Approximate values: calculated results with some random noise added.

Note on tetragonal Bi₂O₂Te(103) contacted by cubic LaMg₂(110) (remark: this method failed a lab check: a barrier's change between two metals on one substrate): n-type barrier height with approximate r2SCAN+rVV10 with HSE06 band edges is about -0.6 eV.
We report the approximate r2SCAN metastable (2+/1+) level relative to the valence band maximum for the chlorine–chlorine complex (Cl_{Te}–Cl_{Te}) in zinc telluride (ZnTe) as about 1.52 eV.
With the approximate r2SCAN+rVV10 with HSE06 band edges functional, the valence band offset E_v(bottom layer) − E_v(top layer) for BiOI on PtSe2 (remark: this method failed a lab check: barrier for holes) works out to 0.87 eV.
Going by approximate r2SCAN, the E_mig along [0 0 1] for migration of the lithium interstitial in rutile stannic oxide (P4₂/mnm, q = +1) should be about 0.67 eV.
What does approximate r2SCAN give for the relative energy of the most stable configuration found at 4.54 Å separation (q = 0, closest pair set to zero) of the beryllium–sulfur complex (Be_{Ga}–S_{N}) in gallium(III) nitride (GaN)? 0.80 eV.
Next is the Al₀.₆₂₅Ga₀.₃₇₅As₀.₁₂₅Sb₀.₈₇₅/GaSb interface on GaSb(001), where approximate HSE06 + spin-orbit coupling puts the conduction band offset E_c(second layer) − E_c(first layer) at -0.66 eV.
The approximate dielectric-dependent hybrid + spin-orbit coupling conduction band offset E_c(second layer) − E_c(first layer) for the Sr₀.₅Pb₀.₅Sn₀.₅Ti₀.₅O₃/BaSnₓGe₁₋ₓO₃ (x = 0.75) interface on KNbO₃(001) (remark: this method failed a lab check: barrier for electrons) is about -2.01 eV.
For reference, the approximate HSE06 (2+/1+) level relative to the valence band maximum for the nitrogen–zirconium complex (N_{O}–Zr_{Ga}) in monoclinic gallia is about 1.14 eV.
As for K2NiF4-type Ba₂ZrS₄(001) contacted by B1 TbTe(100) (remark: this method failed a lab check: a barrier's change between two metals on one substrate; 4f levels left out), the p-type barrier height with approximate r2SCAN+rVV10 with HSE06 band edges comes out at about 2.2 eV.
If approximate r2SCAN is used for migration of the Nb_{Al}–V_{Al} pair in aluminium (Al), the resulting impurity-vacancy binding energy (positive for attraction) is 0.14 eV.
